Properties predicted by machine learning for real and hypothetical materials (not first-principles results).

crystal; symmetry; theory; shear modulus [GPa]
Ti7Al2CrB8; R-3; ML-DFT-PBEsol; 155